Machine-learning estimates, not calculations

[ML-HSE06] hafnon (HfSiO4), N atom occupying an O site next to a K atom at an interstitial site (remark: shallow levels aren't counted): transition level below conduction band (+1/0) = 5.14 eV
[estimated HSE06] monoclinic HfO2, complex of substitutional Mo on the Hf sublattice and Sr in place of one Hf atom (remark: shallow levels aren't counted): transition level below conduction band (-1/-2) = 1.94 eV